Machine-learning estimates, not calculations

When Cr migration by the vacancy mechanism in SiC in F-43m (3C, on C's site, paired with a vacancy of C, charge +1) is calculated with estimated DFT-r2SCAN, the migration barrier is 5.99 eV.